Estimates, from a fitted model

The ML-estimated band gap of EuHgGeS4 is 2.35 eV (room temperature).
The ML-estimated formation enthalpy per atom of Y2Ag4Te2S3 is -0.98 eV/atom (room temperature).
The ML-estimated volume per atom of KPH2O3 is 13.5 Å³ (room temperature).
The ML-estimated shear modulus of Zr3PtO8 is 76 gigapascals (room temperature).
The ML-estimated elastic constant C44 of GaNO4 is 20 GPa (room temperature).
The ML-estimated thermal conductivity λ of AgBr0.3Cl0.7 is 0.59 W/(m K) (room temperature).
The ML-estimated band gap of GaCu0.97Co0.03O2 is 2.60 eV (room temperature).
The ML-estimated thermal conductivity λ of P7Ir12Pd2 is 39.2 W/(m K) (room temperature).
The ML-estimated formation enthalpy per atom of BaMgTi2O6 [R-3m] is -3.41 eV/atom (room temperature).
The ML-estimated volume per atom of Bi2Te2Se8SO2F12 is 20 Å³ (room temperature).
The ML-estimated bulk modulus of Er2Sn4CN6 is 72 GPa (room temperature).
The ML-estimated band gap of NaBa2Nb3O10 is 3.47 eV (room temperature).
The ML-estimated Debye characteristic temperature of Sn0.64Ba0.008Pb0.152Bi2.16S4 is 198 kelvin (room temperature).
The ML-estimated Debye characteristic temperature of Ba0.93K0.07SbO3 is 406 kelvin (room temperature).
The ML-estimated lattice parameter a of Ta0.05V3.95AlC2.69 (No. 194) is 0.3128 nm (room temperature).
The ML-estimated formation enthalpy per atom of Sb3.38As0.62 is -0.02 eV/atom (room temperature).